non-crystalline S7Ta42Te51 by ML-r²SCAN with HSE06's shift (remark: a learned potential made the glass; this method failed a lab check) → estimated E_g (Tauc) 1.7 eV
MnY2O4(100) surface [Cmce, no. 64] by ML-r²SCAN → ionisation energy 4.1 eV